Estimated by a model fitted to DFT

The Ge-Co pair (Ge_Zr–Co_i) in monoclinic ZrO2 was studied in surrogate HSE06 hybrid DFT (remark: shallow levels aren't counted), where its (1-/1+) level relative to the valence band maximum equals 3.52 eV. The Na-Ti pair (Na_Hf–Ti_Zr) in monoclinic ordered Hf0.5Zr0.5O2 (space group Pc, monoclinic) (ordered alloy) was studied in ML-predicted HSE06 hybrid DFT (remark: shallow levels aren't counted), where its (4-/3-) level relative to the valence band maximum equals 4.44 eV.